- NaScH4 (space group I41/a): ML-r2SCAN+rVV10 highest phonon frequency 1605 cm-1
- Ca2SF2 (space group I4/mmm): ML-r2SCAN+rVV10 highest phonon frequency 466 cm-1